Q: What does ML-r²SCAN+U shifted to the HSE06 gap give for NiGaCrO₄ (space group #74)?
A: The Δn (long-wavelength limit) is 0.026.

Q: What does ML-r²SCAN+U shifted to the HSE06 gap give for CoNbVO₆ (space group #8)?
A: The Δn (long-wavelength limit) is 0.17.